Properties predicted by machine learning for materials that may not exist.

ML-r²SCAN run on orthorhombic SrIn₃Sn intermetallic (Cmcm) finished: free-carrier plasma frequency = 4.6 eV
ML-r²SCAN run on NbV3Fe6Au2 (P4/mmm) finished: free-carrier plasma frequency = 3.3 eV
ML-r²SCAN run on orthorhombic Li₃U₂Ga₇W₃Se₄ (Pmm2) finished: free-carrier plasma frequency = 1.5 eV
ML-r²SCAN run on hexagonal ScAuIn intermetallic (P6̄2m) finished: free-carrier plasma frequency = 3.1 eV